Estimated by a model fitted to DFT

{"formula": "Pm-3m HoHg (110)/I41/amd MoB (001)", "xc": "ML-predicted r²SCAN+rVV10", "work of separation [J/m²]": 2.88}
{"formula": "Fd-3m ZnAl2S4 (110)/Fd-3m C (110)", "xc": "ML-predicted r²SCAN+rVV10", "work of separation [J/m²]": 1.17}
{"formula": "Fm-3m NbN (100)/P-3m1 BaMg2As2 (0001)", "xc": "ML-predicted r²SCAN+rVV10", "remark": "this method failed a lab check: work of separation", "work of separation [J/m²]": 0.94}
{"formula": "Im-3m K (110)/P42/nmc Nb4O5 (201)", "xc": "ML-predicted r²SCAN+rVV10", "work of separation [J/m²]": 0.69}
{"formula": "Pm-3m AuZn (100)/I4/mmm Sr4P2O (101)", "xc": "ML-predicted r²SCAN+rVV10", "remark": "this method failed a lab check: work of separation", "work of separation [J/m²]": 1.59}
{"formula": "Fm-3m Ni(110) on Cmc21 Si2N2O(110)", "xc": "ML-predicted r²SCAN+rVV10", "remark": "this method failed a lab check: work of separation", "work of separation [J/m²]": 2.16}
{"formula": "P6/mmm NbAu2 (10-10)/Pm-3m Ba3SnO (100)", "xc": "ML-predicted r²SCAN+rVV10", "work of separation [J/m²]": 2.02}
{"formula": "P4/mmm SrNb4O6 (001)/Fm-3m Ag (100)", "xc": "ML-predicted r²SCAN+rVV10", "work of separation [J/m²]": 1.16}
{"formula": "Pnma Ru4Si3 (001)/I-42d MgGeP2 (110)", "xc": "ML-predicted r²SCAN+rVV10", "remark": "this method failed a lab check: work of separation", "work of separation [J/m²]": 2.51}
{"formula": "P63/mmc GaSe (0001)/P63/mmc Na3P (10-10)", "xc": "ML-predicted r²SCAN+rVV10", "work of separation [J/m²]": 0.26}
{"formula": "Pm-3m RuAl (100)/Fm-3m RbH (110)", "xc": "ML-predicted r²SCAN+rVV10", "remark": "this method failed a lab check: work of separation", "work of separation [J/m²]": 1.56}
{"formula": "Fm-3m NiSi2 (110)/F-43m GaSb (110)", "xc": "ML-predicted r²SCAN+rVV10", "remark": "this method failed a lab check: work of separation", "work of separation [J/m²]": 0.98}
{"formula": "Pm-3m ScAl3 (100)/Pmn21 Te2SO7 (010)", "xc": "ML-predicted r²SCAN+rVV10", "remark": "this method failed a lab check: work of separation", "work of separation [J/m²]": 0.87}
{"formula": "P-6m2 NbN (10-11)/R-3m RbSmO2 (10-11)", "xc": "ML-predicted r²SCAN+rVV10", "remark": "this method failed a lab check: work of separation", "work of separation [J/m²]": 0.97}
{"formula": "Pm-3m LaMg(110) on P-6m2 WC(10-10)", "xc": "ML-predicted r²SCAN+rVV10", "work of separation [J/m²]": 3.58}
{"formula": "R32 Ni3S2 (01-12)/Pm-3m CsPbBr3 (100)", "xc": "ML-predicted r²SCAN+rVV10", "remark": "this method failed a lab check: work of separation", "work of separation [J/m²]": 0.79}